{"formula": "YB2 on c-BN(001)", "xc": "ML-r²SCAN with HSE06 band edges", "remark": "this method failed a lab check", "electron barrier height [eV]": 3.05}
{"formula": "a-Nb0.57Ta0.43O2.5", "xc": "ML-r²SCAN+rVV10", "remark": "a learned potential made the glass", "density [g/cm^3]": 5.48}
{"formula": "ScTe (10-10) deposited on Zr2N2S (0001)", "xc": "ML-r²SCAN+rVV10 with HSE06 band edges", "remark": "this method failed a lab check", "electron barrier height [eV]": -0.22}
{"formula": "HfZrS3", "sg": "C2/m", "xc": "ML-PBEsol", "estimated energy band gap [eV]": 0.00}
{"formula": "Cs3GeTe3", "sg": "C2/c", "case": "Na_{i}", "xc": "an ML model of the study of a defect (r²SCAN+rVV10, against HSE06's band edges)", "remark": "further charges may be stable", "mid-gap defect formation energy in the most favourable chemical-potential limit [eV]": 0.61}
{"formula": "La2Th2ZrVGe6", "sg": "Cmcm", "xc": "ML-r2SCAN", "estimated energy band gap [eV]": 0.00}
{"formula": "amorphous Si41Sr34Mg25 oxynitride with 20% N", "xc": "ML-HSE06", "remark": "a learned potential made the glass", "estimated energy gap including band tails [eV]": 3.89}
{"formula": "Pm-3m TmMg(100) on Pnma BaI2(001), fit 3", "xc": "ML-r²SCAN+rVV10 with HSE06 band edges", "remark": "this method failed a lab check; 4f levels left out", "electron barrier height [eV]": 0.42}
{"formula": "a-Al2O3-La2O3-TiO2 (28.5 mol% Al2O3 and 25.4 mol% La2O3, balance TiO2)", "xc": "ML-r2SCAN", "remark": "a learned potential made the glass", "static dielectric constant ε_0": 18.4}
{"formula": "junction between InPSb (Sb content 37.5%) and InAs0.1875P0.75Sb0.0625 on InP(001)", "xc": "ML-HSE06 with spin–orbit coupling", "remark": "this method failed a lab check", "E_v(InP0.625Sb0.375) - E_v(InAs0.1875P0.75Sb0.0625) [eV]": 0.56}
{"formula": "Zr7Ta8VC16", "sg": "P-1", "xc": "ML-r2SCAN", "K_0 [GPa]": 286}
{"formula": "two-layer BiFeSe3 slab", "xc": "ML-r²SCAN+rVV10", "remark": "this method failed a lab check", "work of adhesion [J/m^2]": 0.320}
{"formula": "Sr4Sn11MoO16", "sg": "P1", "xc": "ML-r2SCAN", "hole effective mass [m_0]": 3.21}
{"formula": "CsAuCl3 (001)/MoSe2 (0001)", "xc": "ML-r²SCAN+rVV10 with HSE06 band edges", "E_v(CsAuCl3) - E_v(MoSe2) [eV]": 0.07}
{"formula": "ScRh2In", "sg": "P63/mmc", "xc": "ML-r2SCAN", "free-carrier plasma frequency [eV]": 3.60}
{"formula": "a-Al2O3-SiO2-P2O5-La2O3 (36.8 mol% Al2O3, 7.4 mol% P2O5 and 2.9 mol% La2O3, balance SiO2)", "xc": "ML-r²SCAN with HSE06's shift", "remark": "a learned potential made the glass; this method failed a lab check", "estimated optical band gap (Tauc) [eV]": 6.71}
{"formula": "a-C0.5H0.44Si0.06 (mass density 1.887 g cm⁻³)", "xc": "ML-r²SCAN+rVV10", "remark": "a learned potential made the glass", "formation energy per atom (E_form) [eV/atom]": 0.16}
{"formula": "BaMgLa2O4", "sg": "P4/mmm", "case": "(100) surface", "xc": "ML-r2SCAN", "surface energy γ [J/m^2]": 0.61}
{"formula": "Cu3Au (111)–rock salt-type LiF (001) interface", "xc": "ML-r²SCAN+rVV10", "remark": "this method failed a lab check", "interfacial work of separation [J/m^2]": 0.37}
{"formula": "TiFe2Si2", "sg": "I4/mmm", "case": "Fe/Si site exchange, charge: 0", "xc": "ML-r2SCAN", "close anti-site pair energy [eV]": 2.24}
{"formula": "V7Ga7Si7Sb21P4", "sg": "Pnma", "xc": "ML-r2SCAN", "shear modulus G [GPa]": 46.6}
{"formula": "two-layer Nb2PTe2 slab", "xc": "ML-r²SCAN+rVV10", "remark": "this method failed a lab check", "work of adhesion [J/m^2]": 0.386}
{"formula": "IrTe2–single-layer WSi2N4 interface", "xc": "ML-r²SCAN+rVV10 with HSE06 band edges", "remark": "this method failed a lab check", "electron barrier height [eV]": 1.99}
{"formula": "a-Te78S22", "xc": "an ML model of a learned potential", "density [g/cm^3]": 5.31}